# Predictions of a model fitted to DFT for materials that may not exist (not first-principles results)

| compound | symmetry | functional | remark | result |
|---|---|---|---|---|
| Ga4SiSb2Te | I-42m | ML-r2SCAN and r2SCAN+rVV10 | - | low-frequency dielectric constant 15 |
| Al-In-O-N glass (cation ratio Al:In = 62:38, N/(N+O) = 0.66) | - | ML-r2SCAN+rVV10 | a learned potential made the glass | formation energy relative to the pure elements -1.6 eV per atom |